Estimated by a model fitted to DFT

film of orthorhombic W₂C(101) on tetragonal TaAs(101) | ML-predicted r2SCAN+rVV10 | separation work 4.17 J/m²